Estimated by a model fitted to DFT

wurtzite GaN, complex of O on the N sublattice and Ag on the Ga sublattice at nearest-neighbour separation / ML-HSE06 / binding energy (positive if they attract) (Ag_Ga(-1) + O_N(+1) → Ag_Ga–O_N(0)): 1.18 eV